Estimates, from a fitted model

For each compound: ML-estimated Debye temperature θ_D [K]; ML-estimated heat of formation [eV/atom]; ML-estimated thermal conductivity [W/(m K)]; ML-estimated highest optical phonon frequency [THz]; ML-estimated bulk modulus K [GPa]
LiSe2O6, 310, -1.02, 2.5, 29.1, 30.7
Ba2Sr2CdCo4P6, 324, -0.86, 10, 10.8, 68
half-Heusler ZrSbRu, 280, -0.70, 12, 6.91, 145
MnZrNi2Bi2, 222, -0.35, 2.0, 7.48, 82
EuSbPIr, 220, -0.94, 4.6, 11.4, 88
Hf0.86Ta0.14B, 502, -0.89, 42, 20.8, 218
Ba2Mn2CuAs2O2, 259, -1.52, 2.1, 11.5, 63
Fe3V2O8, 494, -2.02, 4.2, 23.4, 135
Er6FePd2, 174, -0.47, 1.2, 5.18, 68
MgV, 414, 0.12, 31, 9.18, 74
RhBr3, 164, -0.59, 2.0, 7.40, 23.5
Co2PdGe, 328, -0.25, 25, 7.46, 190
Ca2MgAs2, 327, -1.19, 2.2, 8.77, 46.6
Im-3 SmSb12O4, 220, -0.75, 2.9, 11.5, 50
Im-3m In4Ga7As6, 239, -0.20, 14, 7.47, 56
Ti0.8Zr0.2Se2, 231, -1.26, 2.7, 9.05, 39.7
PrMgRh0.8Co0.2, 212, -0.48, 7.3, 7.57, 64
Mo2AlC, 510, -0.23, 28, 18.5, 209
Ni5Pb3, 230, -0.02, 15, 7.16, 114
CeAlCu2, 248, -0.33, 15, 8.66, 82
I4/mmm Ba4Se10Ti3, 217, -1.74, 0.37, 8.74, 51
Au0.5Pt0.5S2, 227, -0.22, 12, 11.5, 46.6
GeCu2SnS4, 296, -0.43, 1.3, 11.3, 60
Sc7Ta3, 274, -0.03, 11, 6.86, 77
BaCo1.97Ni0.03As2, 298, -0.64, 12, 8.16, 68
BaGe3Au, 263, -0.47, 29, 6.08, 71
Zn0.48Fe0.52S, 306, -0.77, 4.4, 10.9, 68
P-3m1 Au0.14Ni0.86Te2, 214, -0.20, 15, 6.56, 55
P-3m1 Na2Al2Pd, 295, -0.34, 42, 11.1, 43.8
YbN2Ge, 427, -1.01, 10, 21.3, 152
Hf5InGe3, 307, -0.71, 9, 7.88, 133
MgTi15O8, 554, -1.98, 6.2, 15.9, 180